N3Ti on top of a-SiO2; ML-r²SCAN (remark: a learned potential made the glass); ideal work of separation with unrelaxed surfaces 0.93 J m⁻²
GaAs0.5625P0.3125Sb0.125/In0.75Al0.25As heterojunction, strained to ZnSe (001); ML-HSE06 + SOC (remark: this method failed a lab check); barrier height for electrons going from the first layer to the second layer -0.37 eV
ZrTi3O8 (P2); ML-HSE06; predicted electronic band gap 4.26 eV
ZrRuSi on CdSe(0001); ML-r²SCAN; interfacial energy 0.04 J m⁻²
SrC2 (Cmce, no. 64); ML-r²SCAN; ε_inf 3.59
Ho2GaSi (P21/m), (10-2) surface; ML-r²SCAN; work function 3.34 eV
Cr5Nb2W2O18 (P4_2nm, no. 102); ML-r2SCAN+U; predicted electronic band gap 1.28 eV
CdGaAsO (I-4, no. 82), (101) facet; ML-r²SCAN; VBM depth below vacuum 5.11 eV
Si0.78125Ge0.21875/AlP heterojunction, strained to Si0.375Ge0.625 (001); ML-HSE06 + SOC (remark: this method failed a lab check); barrier height for holes going from the first layer to the second layer 0.88 eV
IrAsTe (P2_13, no. 198); ML-r2SCAN+rVV10; predicted electronic band gap 1.09 eV
NaCa8GaPt3O16 (R-3c, no. 167), at T = 300 K; ML-r²SCAN; lattice contribution to thermal conductivity in the isotopically pure limit 3.7 W/m·K
InGaSiTeB (P3m1, no. 156), neutral boron-site vacancy, boron-rich environment; ML-r²SCAN; formation energy E_f 1.39 eV
ML InSe in contact with PdBi2; ML-r2SCAN+rVV10; work of separation without relaxation 0.33 J m⁻²
Sc2ZrSe3 (P-3m1, no. 164), (10-13) facet; ML-r²SCAN; surface energy γ 0.63 J m⁻²
As2S3 (P-1, no. 2), (001) facet, from the bulk band edges; ML-r2SCAN+rVV10; VBM depth below vacuum 5.76 eV
GaAl3N4 (Cm, no. 8), antisite nitrogen on the aluminum sublattice; ML-HSE06 (remark: further charges may be stable); (0/-) charge transition level above the VBM 2.63 eV
CaO (100) (Fm-3m)/Si (110) (Fd-3m) interface; ML-r2SCAN+rVV10 (remark: this method failed a lab check); work of separation 0.92 J m⁻²
GaAlP2 (R3m, no. 160), substitutional silicon impurity at the phosphorus site; ML-r2SCAN with HSE06 band edges (remark: further charges may be stable); (0/-) charge transition level above the VBM 0.39 eV
La20Al8O39 (C2, no. 5); ML-r²SCAN; predicted electronic band gap 1.12 eV
Co3Si5 (Cmcm, no. 63); ML-r²SCAN; bare plasma frequency ωpl 3.63 eV
two-layer TaTe2Re2 slab; ML-r2SCAN+rVV10 (remark: this method failed a lab check); work of separation 0.385 J m⁻²
Tb3WO6(BO3) (P6_3, no. 173); ML-r²SCAN; optical dielectric constant calculated with r2SCAN 4.10
Zn3Sb on top of a-HfSiO4; ML-r²SCAN (remark: a learned potential made the glass); ideal work of separation with unrelaxed surfaces 0.44 J m⁻²
C2H5KN3O4PS (P-1); ML-r2SCAN+rVV10; bulk modulus 21.4 GPa
Ba4Mg3 (P-3m1, no. 164); ML-r²SCAN; predicted electronic band gap 0.00 eV
BaMnF6 (R-3, no. 148); ML-r²SCAN; shear modulus 24.6 GPa
GeZnF6 (R-3, no. 148); ML-r2SCAN+U and HSE06; static k value 5.81
MnSn5S10 (P-3m1, no. 164); ML-r2SCAN+rVV10; formation energy -0.54 eV atom⁻¹
HgZnSe2 (Pna2_1, no. 33), substitutional fluorine impurity at the selenium site; ML-HSE06 (remark: further charges may be stable); (+/0) charge transition level above the VBM 1.05 eV
Ag2ZnSiO4 (I-42m, no. 121), (101) facet; ML-r²SCAN; surface energy γ 0.74 J m⁻²
CaCu3AlSi (I4mm, no. 107), (105) facet; ML-r²SCAN; surface energy γ 1.21 J m⁻²
Ge2Fe3Co (P4_332, no. 212); ML-r2SCAN, quasi-harmonic to first order; direction-averaged linear expansion coefficient αL(300 K) computed with the r2SCAN functional 14.7 ppm/K